Machine-learning estimates, not calculations

P4/mmm TaRu(101) on Fm-3m KCl(100) | ML-estimated r2SCAN+rVV10 (remark: this method failed a lab check: work of separation) | work of separation: 0.72 J/m²
Ca(110)/LaMg₂(110) | ML-estimated r2SCAN+rVV10 | work of separation: 1.3 J/m²